Values estimated by a neural network for materials that may not exist (not simulated directly):

amorphous Ge36Ga8Se56 by ML-r2SCAN+D3 (remark: a learned potential made the glass) -> formation energy per atom (ΔE<sub>f</sub>) -0.2 eV per atom
amorphous lanthanum silicon titanium oxynitride (Si/(La+Si+Ti) = 0.23, Ti/(La+Si+Ti) = 0.04, N/(N+O) = 0.17) by ML-r²SCAN (remark: a learned potential made the glass) -> formation energy per atom (ΔE<sub>f</sub>) -3.1 eV per atom